# Learned estimates of DFT results for real and hypothetical materials

We ran ML-r2SCAN meta-GGA on a-Co75Si13P12 (remark: a learned potential made the glass; the modulus is about 15% above a fully relaxed glass's) and found that its modulus of elasticity in tension is 171 GPa.

We ran ML-r2SCAN meta-GGA on amorphous Zr68Hf32 (remark: a learned potential made the glass; the modulus is about 15% above a fully relaxed glass's) and found that its modulus of elasticity in tension is 70 GPa.

We ran ML-r²SCAN+rVV10 on amorphous Hf57Al28Si15 oxynitride with 29% N (remark: a learned potential made the glass) and found that its modulus of elasticity in tension is 156 GPa.

We ran ML-r²SCAN+rVV10 on melt-quenched amorphous Se49Te43Ge8 (remark: a learned potential made the glass) and found that its modulus of elasticity in tension is 16.4 GPa.

When amorphous Sb46Ge25S29 is calculated with ML-r²SCAN+rVV10 (remark: a learned potential made the glass), the modulus of elasticity in tension is 33.5 GPa.

We ran ML-r²SCAN+rVV10 on amorphous B55Mg41Zr4 oxide (remark: a learned potential made the glass) and found that its modulus of elasticity in tension is 83 GPa.

When amorphous As81Al8Ga6Zr5 oxide is calculated with ML-r²SCAN+rVV10 (remark: a learned potential made the glass), the modulus of elasticity in tension is 49.2 GPa.

We ran ML-r²SCAN+rVV10 on melt-quenched amorphous Si0.93Ca0.07O1.01N0.62 (remark: a learned potential made the glass) and found that its modulus of elasticity in tension is 127 GPa.

When melt-quenched amorphous SiO2-ZnO-In2O3-WO3 (molar ratio 39.8:30.9:10.5:18.8) is calculated with ML-r²SCAN+rVV10 (remark: a learned potential made the glass), the modulus of elasticity in tension is 67 GPa.

When amorphous Sn72Ta17Ti11 oxide is calculated with ML-r²SCAN+rVV10 (remark: a learned potential made the glass), the modulus of elasticity in tension is 121 GPa.

When melt-quenched amorphous Al2O3-CaO (molar ratio 66.7:33.3) is calculated with ML-r²SCAN+rVV10 (remark: a learned potential made the glass), the modulus of elasticity in tension is 121 GPa.

We ran ML-r²SCAN+rVV10 on amorphous Zn43Sn32W25 oxide (remark: a learned potential made the glass) and found that its modulus of elasticity in tension is 84 GPa.

When amorphous La76Sn24 oxide is calculated with ML-r²SCAN+rVV10 (remark: a learned potential made the glass), the modulus of elasticity in tension is 84 GPa.

We ran ML-r²SCAN+rVV10 on melt-quenched amorphous ZnO-SnO2-Ga2O3 (molar ratio 55.1:36.8:8.1) (remark: a learned potential made the glass) and found that its modulus of elasticity in tension is 112 GPa.

When melt-quenched amorphous SnO2-HfO2 (33 mol% HfO2, balance SnO2) is calculated with ML-r²SCAN+rVV10 (remark: a learned potential made the glass), the modulus of elasticity in tension is 134 GPa.

We ran ML-r²SCAN+rVV10 on melt-quenched amorphous Te49Sb30In21 (remark: a learned potential made the glass) and found that its modulus of elasticity in tension is 25.3 GPa.

When melt-quenched amorphous TiO2-BaO (molar ratio 88:12) is calculated with ML-r²SCAN+rVV10 (remark: a learned potential made the glass), the modulus of elasticity in tension is 106 GPa.

We ran ML-r²SCAN+rVV10 on amorphous Si61Ge29P10 oxide (remark: a learned potential made the glass) and found that its modulus of elasticity in tension is 59 GPa.

We ran ML-r²SCAN+rVV10 on amorphous Pb54Zr46 oxide (remark: a learned potential made the glass) and found that its modulus of elasticity in tension is 52.7 GPa.

We ran ML-r²SCAN+rVV10 on melt-quenched amorphous La2O3-HfO2-In2O3 (molar ratio 37.2:45:17.8) (remark: a learned potential made the glass) and found that its modulus of elasticity in tension is 97 GPa.

We ran ML-r²SCAN+rVV10 on melt-quenched amorphous C0.93H0.07 (2.013 g/cm3) (remark: a learned potential made the glass) and found that its modulus of elasticity in tension is 216 GPa.

We ran ML-r²SCAN+rVV10 on melt-quenched amorphous Se57Te23Ge13In7 (remark: a learned potential made the glass) and found that its modulus of elasticity in tension is 17.9 GPa.

We ran ML-r²SCAN+rVV10 on melt-quenched amorphous Al2O3-ZrO2-MgO-B2O3 (molar ratio 29.1:47.7:19.9:3.3) (remark: a learned potential made the glass) and found that its modulus of elasticity in tension is 136 GPa.

When a-Co43Fe37B11Ta9 is calculated with ML-r2SCAN meta-GGA (remark: a learned potential made the glass; the modulus is about 15% above a fully relaxed glass's), the modulus of elasticity in tension is 166 GPa.